Estimates from a network trained on simulations (not first-principles results).

| compound | functional | remark | result |
|---|---|---|---|
| LaInO3/BiScO3 on KNbO3(001) | an ML model of a dielectric-dependent hybrid + SOC | this method failed a lab check | valence band offset ΔEv (positive if lower in BiScO3) -0.7 eV |
| La0.5Bi0.5Ga0.5In0.5O3/AgNbxSb1−xO3 (x = 0.75), strained to Ba0.5Pb0.5Hf0.25Ti0.75O3 (001) | an ML model of a dielectric-dependent hybrid + SOC | this method failed a lab check | valence band offset ΔEv (positive if lower in AgNb0.75Sb0.25O3) 0.1 eV |
| Sr0.5Pb0.5Zr0.75Ti0.25O3/NaSbO3, strained to BiGaO3 (001) | an ML model of a dielectric-dependent hybrid + SOC | this method failed a lab check | valence band offset ΔEv (positive if lower in NaSbO3) 1.9 eV |
| NaSbO3/AgTa0.25Nb0.75O3 on AgTaO3(001) | an ML model of a dielectric-dependent hybrid + SOC | this method failed a lab check | valence band offset ΔEv (positive if lower in AgTa0.25Nb0.75O3) -1.5 eV |
| KxNa1−xSbO3 (x = 0.5)/KxAg1−xSbO3 (x = 0.5), strained to KTa0.25Nb0.75O3 (001) | an ML model of a dielectric-dependent hybrid + SOC | this method failed a lab check | valence band offset ΔEv (positive if lower in K0.5Ag0.5SbO3) -0.9 eV |
| β-(AlxGa1−x)2O3 (x = 0.375)/β-AlGaO3, strained to β-AlIn0.25Ga0.75O3 (−201) | an ML model of a dielectric-dependent hybrid + SOC | this method failed a lab check | valence band offset ΔEv (positive if lower in β-AlGaO3) 0.1 eV |
| PbTiO3/KxAg1−xNbO3 (x = 0.5), strained to K0.5Ag0.5NbO3 (001) | an ML model of a dielectric-dependent hybrid + SOC | this method failed a lab check | valence band offset ΔEv (positive if lower in K0.5Ag0.5NbO3) 0.7 eV |
| CaSnO3/K0.5Ag0.5NbO3 on LaAlO3(001) | an ML model of a dielectric-dependent hybrid + SOC | this method failed a lab check | valence band offset ΔEv (positive if lower in K0.5Ag0.5NbO3) -1.4 eV |
| La0.5Y0.5Al0.25Sc0.75O3/BiScO3 on KTa0.75Nb0.25O3(001) | an ML model of a dielectric-dependent hybrid + SOC | this method failed a lab check | valence band offset ΔEv (positive if lower in BiScO3) -1.0 eV |
| YLuO3/BaZr0.75Sn0.25O3 on BaSnO3(001) | an ML model of a dielectric-dependent hybrid + SOC | this method failed a lab check | valence band offset ΔEv (positive if lower in BaZr0.75Sn0.25O3) 0.8 eV |
| KTaxSb1−xO3 (x = 0.5)/SrxPb1−xTiO3 (x = 0.5), strained to AgSbO3 (001) | an ML model of a dielectric-dependent hybrid + SOC | this method failed a lab check | valence band offset ΔEv (positive if lower in Sr0.5Pb0.5TiO3) -1.7 eV |
| LaInO3/YLuO3 on SrTiO3(001) | an ML model of a dielectric-dependent hybrid + SOC | this method failed a lab check | valence band offset ΔEv (positive if lower in YLuO3) -0.2 eV |
| Ba0.5Sr0.5TiO3/AgNbO3 on SrTiO3(001) | an ML model of a dielectric-dependent hybrid + SOC | this method failed a lab check | valence band offset ΔEv (positive if lower in AgNbO3) -0.6 eV |
| β-AlxIn1−xGaO3 (x = 0.5)/β-(AlxIn1−x)2O3 (x = 0.75), strained to β-Al0.75In0.25GaO3 (010) | an ML model of a dielectric-dependent hybrid + SOC | this method failed a lab check | valence band offset ΔEv (positive if lower in β-Al1.5In0.5O3) 0.5 eV |
| β-Al0.75In0.5Ga0.75O3/β-(AlxIn1−x)2O3 (x = 0.75), strained to β-Al0.25Ga1.75O3 (001) | an ML model of a dielectric-dependent hybrid + SOC | this method failed a lab check | valence band offset ΔEv (positive if lower in β-Al1.5In0.5O3) 0.4 eV |
| β-Al1.25In0.5Ga0.25O3/β-AlxIn1−xGaO3 (x = 0.75), strained to β-Al0.75Ga1.25O3 (−201) | an ML model of a dielectric-dependent hybrid + SOC | this method failed a lab check | valence band offset ΔEv (positive if lower in β-Al0.75In0.25GaO3) 0.1 eV |